Calculated results with some random noise added

HfO2 (space group Pca21), empty Hf lattice site paired with Si at a site normally held by Hf at nearest-neighbour distance / approximate HSE06 (remark: the host may rearrange around Si_Hf–v_Hf(0); v_Hf(0) can rearrange into a lower defect; the host may rearrange around v_Hf(0); v_Hf can rearrange into a lower defect) / binding energy (attraction positive) for Si_Hf(0) + v_Hf(0) → Si_Hf–v_Hf(0): 1.08 eV
3C-SiC, single C atom replacing Si next to the C_Si substitutional defect / approximate HSE06 / stabilization energy of the pair in C_Si(0) + C_Si(0) + 2 h⁺ → C_Si–C_Si(+2): 0.22 eV